Machine-learning estimates, not calculations

Within surrogate r2SCAN+rVV10, a fcc Rh(110)/cubic RbF(100) stack (remark: this method failed a lab check: work of separation) is found to have a work of separation per unit area of 0.8 J m⁻².